Properties predicted by machine learning for known or invented materials:

Q: What does ML-r²SCAN+rVV10 with HSE06 band edges give for monolayer ZrSe$_2$ contacted by Cu$_3$Au(111) (remark: this method failed a lab check)?
A: The Φ$_{Bn}$ is 0.23 eV.

Q: What does ML-HSE06 give for Sc$_5$NbS$_4$ [I4/m, No. 87]?
A: The estimated band gap is 0.00 eV.

Q: What does ML-r²SCAN+rVV10 give for Sr$_3$Ca$_3$Zn$_{12}$O$_2$ [Cmc2$_1$, No. 36]?
A: The formation enthalpy is -0.75 eV/atom.

Q: What does ML-r²SCAN give for PtSb in contact with a-HfO$_2$ (remark: a learned potential made the glass)?
A: The unrelaxed interfacial separation energy per unit area is 0.22 J/m².